Machine-learning estimates for possibly hypothetical materials (not first-principles results)

ML PtSe₂/NiSi₂ (111) by ML-r2SCAN+rVV10 → unrelaxed W_sep 0.72 J m⁻²
ML SnSe/VTe₂ by ML-r2SCAN+rVV10 → unrelaxed W_sep 0.37 J m⁻²